A fitted model's guesses for known or invented materials (not calculations):

Calculations on Ta2NbSe7 (C2/m) with ML-r2SCAN+rVV10 yield an elastic constant (C33) of 100 GPa.